According to ML-r²SCAN, ordered Rb₀.₂₅Na₀.₇₅Hg (Pmma, #51) has an elastic shear modulus of 6.8 GPa.